Machine-learning estimates for known or invented materials (not first-principles results):

bilayer In2S5 by ML-r2SCAN+rVV10 (remark: this method failed a lab check) => reversible work of separation per unit interface area 0.380 J/m^2
CoCl2 (2L) by ML-r2SCAN+rVV10 (remark: this method failed a lab check) => reversible work of separation per unit interface area 0.207 J/m^2
GaP2 (2L) by ML-r2SCAN+rVV10 (remark: this method failed a lab check) => reversible work of separation per unit interface area 0.357 J/m^2
V2Te3 (2L) by ML-r2SCAN+rVV10 (remark: this method failed a lab check) => reversible work of separation per unit interface area 0.343 J/m^2
TiS2Se (2L) by ML-r2SCAN+rVV10 (remark: this method failed a lab check) => reversible work of separation per unit interface area 0.338 J/m^2
ThNI (2L) by ML-r2SCAN+rVV10 (remark: this method failed a lab check) => reversible work of separation per unit interface area 0.277 J/m^2
TcAg2Cl6 (2L) by ML-r2SCAN+rVV10 (remark: this method failed a lab check) => reversible work of separation per unit interface area 0.239 J/m^2
NbOsSe4 (2L) by ML-r2SCAN+rVV10 (remark: this method failed a lab check) => reversible work of separation per unit interface area 0.366 J/m^2